Estimates, from a fitted model

ML-estimated Debye temperature of V1.96Ga0.04Al20.2 at 300 K: 448 K
ML-estimated Debye temperature of SmZnF (P-62m) at 300 K: 265 K
ML-estimated Debye temperature of Li2Tl at 300 K: 225 K
ML-estimated Debye temperature of Ba0.74Sr0.26FeO3 at 300 K: 529 K
ML-estimated Debye temperature of Al3Te2Se2 at 300 K: 275 K
ML-estimated Debye temperature of Ti3Al0.1Ga0.9 at 300 K: 438 K